Output of a DFT surrogate for known or invented materials

Te1 Tl3 Zn4 [I-42m]
functional: ML-r²SCAN+rVV10
bulk modulus B: 43.8 GPa

Ge2 Rh1 [Pnnm]
functional: ML-r2SCAN
bulk modulus B: 138 GPa

Cs2WO4 [C2/m]
functional: ML-r²SCAN+rVV10
bulk modulus B: 27.3 GPa

Cu1 Hf6 Ir1 Ni4 [P2/m]
functional: ML-r2SCAN
bulk modulus B: 163 GPa